Predictions of a model fitted to DFT (not simulated directly)

ML-HSE06 run on AlF5Mn in C2/c, monoclinic finished: predicted energy band gap = 6.05 eV